Output of a DFT surrogate for possibly hypothetical materials (not first-principles results).

crystal & symmetry & method & least unscreened plasma energy over polarisations [eV] \\
\hline
LaPtCoB2 & R-3m & ML-r2SCAN & 2.56 \\
Ge4Al5 & Cmmm & ML-r2SCAN & 3.53 \\
Al$_2$MnMg$_2$Tb$_6$Sr$_8$ & Imm2 & ML-r2SCAN & 1.11 \\
Zn$_4$Pd$_2$Y$_3$ & C2/m & ML-r2SCAN & 3.81 \\
Zn$_3$Al$_2$Sr$_4$ & P2/m & ML-r2SCAN & 1.97 \\
Al$_4$RuRh & I4$_1$/amd & ML-r2SCAN & 4.29 \\
Ru4In3B2 & P4/mmm & ML-r2SCAN & 2.46 \\
In$_2$Pb$_8$V & Immm & ML-r2SCAN & 3.07 \\
CoYS & P4/mmm & ML-r2SCAN & 1.13 \\
CuPt$_2$Ta & Pmmn & ML-r2SCAN & 3.21 \\
Sc3Ag & Imm2 & ML-r2SCAN & 1.79 \\
Co$_4$In & Cm & ML-r2SCAN & 4.65 \\